Values estimated by a neural network (not first-principles results).

We ran ML-r2SCAN+rVV10 on TiSe₂(0001) on top of Nb₅Se₄(110) (remark: this method failed a lab check) and found that its work of interfacial separation is 0.72 J/m².